Output of a DFT surrogate:

- (210)-oriented Be2(AlS3)F surface in Pccn, from the bulk band edges: ML-DFT (r2SCAN) VBM depth below vacuum 7.08 eV
- (100)-oriented BaSr3Ti4Te12 surface in I4mm, from the bulk band edges: ML-DFT (r2SCAN) VBM depth below vacuum 4.72 eV
- RaB2S4 in Pbcn, (001) surface, from the bulk band edges: ML-DFT (r2SCAN) VBM depth below vacuum 5.90 eV
- (10-13)-oriented Fe2ScF9 surface in P-3m1, from the bulk band edges: ML-hybrid DFT (HSE06) VBM depth below vacuum 12.02 eV
- (111)-oriented Sn2(PO4)Cl surface in Ama2, from the bulk band edges: ML-hybrid DFT (HSE06) VBM depth below vacuum 6.36 eV
- (13-44)-oriented LiYS2 surface in R-3, from the bulk band edges: ML-DFT (r2SCAN) VBM depth below vacuum 5.70 eV
- Ba2Cu2ThS5 in C2/m, (10-1) surface, from the bulk band edges: ML-DFT (r2SCAN) VBM depth below vacuum 4.82 eV
- (10-2)-oriented Pr10MgGa4NiO24 surface in P-1, from the bulk band edges: ML-hybrid DFT (HSE06) (remark: 4f levels left out) VBM depth below vacuum 6.80 eV
- (001)-oriented Ce2ZrSe5 surface in Pnma, from the bulk band edges: ML-hybrid DFT (HSE06) VBM depth below vacuum 5.70 eV
- (100)-oriented KInV2O7 surface in C2, from the bulk band edges: ML-hybrid DFT (HSE06) VBM depth below vacuum 8.57 eV
- (110)-oriented NiGa2S4 surface in C2, from the bulk band edges: ML-DFT (r2SCAN) VBM depth below vacuum 5.93 eV
- CaZr(PO4)2 in I-4m2, (100) surface, from the bulk band edges: ML-DFT (r2SCAN) VBM depth below vacuum 7.98 eV
- (001)-oriented NaTbNiWO6 surface in P2_1/m, from the bulk band edges: ML-hybrid DFT (HSE06) (remark: 4f levels left out) VBM depth below vacuum 6.04 eV
- (121)-oriented La3SiP4F surface in Pnma, from the bulk band edges: ML-hybrid DFT (HSE06) VBM depth below vacuum 4.40 eV
- ZnSb2O4 in P42/mbc, (100) surface, from the bulk band edges: ML-hybrid DFT (HSE06) VBM depth below vacuum 7.52 eV
- (120)-oriented LiGaSiO4·H2O surface in Pna2_1, from the bulk band edges: ML-hybrid DFT (HSE06) VBM depth below vacuum 8.36 eV
- (001)-oriented Cu4Si3SnSbTe3S4 surface in C2/m, from the bulk band edges: ML-DFT (r2SCAN) VBM depth below vacuum 4.71 eV
- (13-4)-oriented La17Sn6MoO36 surface in P1, from the bulk band edges: ML-hybrid DFT (HSE06) VBM depth below vacuum 3.81 eV
- NaAgSe in P4/nmm, (001) surface, from the bulk band edges: ML-hybrid DFT (HSE06) VBM depth below vacuum 3.76 eV
- (100)-oriented Ca2GeO4 surface in Pbam, from the bulk band edges: ML-DFT (r2SCAN) VBM depth below vacuum 5.32 eV
- BaPbO3 in Pnma, (100) surface, from the bulk band edges: ML-DFT (r2SCAN) VBM depth below vacuum 6.35 eV
- (001)-oriented LaTlS3 surface in Pnma, from the bulk band edges: ML-r2SCAN+rVV10 VBM depth below vacuum 5.65 eV
- (0001)-oriented Ba4Pa2O9 surface in P-3c1, from the bulk band edges: ML-hybrid DFT (HSE06) VBM depth below vacuum 3.21 eV
- (121)-oriented C6H6LaNO8S surface in P-1, from the bulk band edges: ML-r2SCAN+rVV10 VBM depth below vacuum 6.76 eV